Properties predicted by machine learning (not simulated directly):

Calculations on an a-Al0.7Mg0.3O1.35/4H-SiC stack with ML-r2SCAN with hybrid band edges (remark: a learned potential made the glass; this method failed a lab check) yield an electron barrier of 0.78 eV.

Calculations on an a-Y0.8Ga0.2O1.5/InGaAs2 stack with ML-r2SCAN with hybrid band edges (remark: a learned potential made the glass; this method failed a lab check) yield an electron barrier of 2.38 eV.

Calculations on an a-Y0.8Be0.2O1.4/4H-SiC stack with ML-r2SCAN with hybrid band edges (remark: a learned potential made the glass; this method failed a lab check) yield an electron barrier of 0.27 eV.

Calculations on amorphous Sn0.7Hf0.3O2 on GaN with ML-r2SCAN with hybrid band edges (remark: a learned potential made the glass; this method failed a lab check) yield an electron barrier of -0.52 eV.

With ML-r2SCAN with hybrid band edges, we obtain for an a-B0.7Sr0.3O1.35/GaN stack (remark: a learned potential made the glass; this method failed a lab check) an electron barrier of 3.09 eV.

Calculations on an a-B0.7Dy0.3O0.91N0.39/GaN stack with ML-r2SCAN with hybrid band edges (remark: a learned potential made the glass; this method failed a lab check; 4f levels left out) yield an electron barrier of 2.87 eV.

Calculations on an a-Tm0.7Sr0.3O1.35/InAlAs2 stack with ML-r2SCAN with hybrid band edges (remark: a learned potential made the glass; this method failed a lab check; 4f levels left out) yield an electron barrier of 1.58 eV.

With ML-r2SCAN with hybrid band edges, we obtain for amorphous Nd0.8Sm0.2O1.09N0.27 on GaN (remark: a learned potential made the glass; this method failed a lab check; 4f levels left out) an electron barrier of 0.79 eV.